{"formula": "BeCN2", "sg": "Cmc21", "case": "temperature: 300", "xc": "ML-r2SCAN meta-GGA", "isotopically pure average lattice thermal conductivity at 300 K (r2SCAN, BTE) [W/m·K]": 86}
{"formula": "Be3TeSe2", "sg": "P61", "case": "temperature: 300", "xc": "ML-r2SCAN+rVV10", "isotopically pure average lattice thermal conductivity at 300 K (r2SCAN, BTE) [W/m·K]": 50}
{"formula": "Ba2MgAsP", "sg": "Cmc21", "case": "at 300 kelvin", "xc": "ML-r2SCAN+rVV10", "lattice thermal conductivity κl in the absence of isotopic disorder [W/m·K]": 2.4}
{"formula": "Y3Sc2Al3N8", "sg": "P-1", "xc": "ML-r2SCAN meta-GGA", "isotopically pure average lattice thermal conductivity at 300 K (r2SCAN, BTE) [W/m·K]": 6}